A fitted model's guesses.

1. RhAlF6 in R-3, #148: ML-HSE06 high-frequency polarizability α∞ 7 Å³ per formula unit
2. CdMgSiGeSb2As2 in I-4, #82: ML-HSE06 high-frequency polarizability α∞ 39 Å³ per formula unit
3. Ti2SeS3 in Ama2, #40: ML-HSE06 high-frequency polarizability α∞ 23 Å³ per formula unit
4. ZrCu2Li2S4 in C2/m, #12: ML-r²SCAN high-frequency polarizability α∞ 25 Å³ per formula unit
5. AgBrIn2O4 in P-6m2, #187: ML-r²SCAN high-frequency polarizability α∞ 17 Å³ per formula unit
6. In2Pb3O8 in P1, #1: ML-HSE06 high-frequency polarizability α∞ 26 Å³ per formula unit
7. barium thiocyanate in C2/c, #15: ML-r²SCAN high-frequency polarizability α∞ 16 Å³ per formula unit
8. Cu2GeSeS2 in Cc, #9: ML-r²SCAN high-frequency polarizability α∞ 22 Å³ per formula unit
9. NbTiInO6 in P-31c, #163: ML-HSE06 high-frequency polarizability α∞ 14 Å³ per formula unit
10. Sr6Te3O2S in C2/m, #12: ML-r2SCAN and r2SCAN+rVV10 high-frequency polarizability α∞ 47 Å³ per formula unit
11. HgMg4Se5 in P3m1, #156: ML-r2SCAN and r2SCAN+rVV10 high-frequency polarizability α∞ 37 Å³ per formula unit
12. Cr5La5S8O12F5 in P1, #1: ML-HSE06 high-frequency polarizability α∞ 63 Å³ per formula unit
13. AlTeO3F in P2_1/c, #14: ML-r²SCAN high-frequency polarizability α∞ 8 Å³ per formula unit
14. Al2SeO6 in P-31m, #162: ML-HSE06 high-frequency polarizability α∞ 9 Å³ per formula unit
15. KGaSe2 in P-4m2: ML-HSE06 high-frequency polarizability α∞ 14 Å³ per formula unit
16. HfSrP2O8 in C2/m, #12: ML-HSE06 high-frequency polarizability α∞ 15 Å³ per formula unit
17. RaSc2F8 in C2/m: ML-r²SCAN high-frequency polarizability α∞ 12 Å³ per formula unit
18. YLa3Te6 in C2, #5: ML-r2SCAN and r2SCAN+rVV10 high-frequency polarizability α∞ 65 Å³ per formula unit
19. Mo2NiO7 in C2, #5: ML-HSE06 high-frequency polarizability α∞ 16 Å³ per formula unit
20. Ba2CsGeO4F in I4/mcm, #140: ML-HSE06 high-frequency polarizability α∞ 16 Å³ per formula unit
21. PdMnBa2O6 in P-3m1, #164: ML-HSE06 high-frequency polarizability α∞ 19 Å³ per formula unit
22. UPa2O7 in R-3m, #166: ML-HSE06 high-frequency polarizability α∞ 19 Å³ per formula unit
23. Dy2Mg3O7 in Cmc2_1, #36: ML-HSE06 high-frequency polarizability α∞ 16 Å³ per formula unit
24. diniobium pentoxide in Pmmn, #59: ML-HSE06 high-frequency polarizability α∞ 13 Å³ per formula unit
25. Bi2SrBa2 in Cmc2_1, #36: ML-HSE06 high-frequency polarizability α∞ 38 Å³ per formula unit
26. ZnTl2Si3O10 in Fd-3m, #227: ML-HSE06 high-frequency polarizability α∞ 21 Å³ per formula unit
27. BeCrTiP3O12 in R3c, #161: ML-HSE06 high-frequency polarizability α∞ 21 Å³ per formula unit
28. ZnPr2MgO5 in I4/mcm, #140: ML-HSE06 high-frequency polarizability α∞ 14 Å³ per formula unit
29. CrBiO4F in P2_1/c, #14: ML-r2SCAN+U and HSE06 high-frequency polarizability α∞ 13 Å³ per formula unit
30. Sc4Y2Sr6O15 in C2, #5: ML-HSE06 high-frequency polarizability α∞ 44 Å³ per formula unit
31. K2AlSb2Au in P2_12_12, #18: ML-HSE06 high-frequency polarizability α∞ 31 Å³ per formula unit
32. W4Pb3CaO16 in P-4, #81: ML-HSE06 high-frequency polarizability α∞ 41 Å³ per formula unit